Estimates for ideal, clean interfaces

Q: What does ML-estimated r2SCAN+rVV10 give for Cu (111) on top of Ca-ended CaSnO₃ (010) (remark: this method failed a lab check: a work of adhesion's change between two substrates)?
A: The work of separation is 1 J/m².

Task: estimate the ML-estimated r2SCAN+rVV10 result for Yb (111) on Hf (0001).
Answer: work of separation 2.4 J/m²

Q: What does ML-estimated r2SCAN+rVV10 give for Pm-3m VIr3(111) on Fm-3m La(110)?
A: The work of separation is 3.4 J/m².

Task: estimate the ML-estimated r2SCAN+rVV10 result for Ce (001) on top of B-ended TaB₂ (0001) (remark: this method has passed no lab check, and failed one on pairs that react).
Answer: work of separation 4.3 J/m²

Q: What does ML-estimated r2SCAN+rVV10 give for Sc₂Se₃ (001) on Rb₂Se (110)?
A: The work of separation is 0.7 J/m².

Q: What does ML-estimated r2SCAN+rVV10 give for R-3m RbTmO2(10-14) on I-42d CuGaS2(110)?
A: The work of separation is 0.8 J/m².

Q: What does ML-estimated r2SCAN+rVV10 give for P63/mmc Nb2GaC(0001) on Cmcm HfTe5(010)?
A: The work of separation is 2.3 J/m².

Task: estimate the ML-estimated r2SCAN+rVV10 result for MnIr (112) on K₃Sb (0001) (remark: this method failed a lab check: work of separation).
Answer: work of separation 1.3 J/m²